Estimates from a network trained on simulations for possibly hypothetical materials (not simulated directly):

With ML-HSE06, we obtain for BaSrMnTeSe2 [#146] an electronic polarizability of 27.0 Å³ per formula unit.